Estimates, from a fitted model

ML-estimated enthalpy of formation [eV/atom]:
KCaPO4 (Pna2_1) -3.01
Ti2FeAu -0.32
CrGeO5 -1.66
Ba2Ga2O5 (Pbca) -2.68
CeFO -4.15
LaAu5 -0.42
TiMgAl -0.25
Y0.95Ho0.05H1.9 -0.78
Li2S2O7 -1.88
La2SnO2Se3 -2.29
CrI2O6 -0.84
NaSr6Hf3ClO16 -3.12
Bi4S5O21 -1.47
NaMn3 0.07
ZrCdO3 -2.81
CuI2 -0.23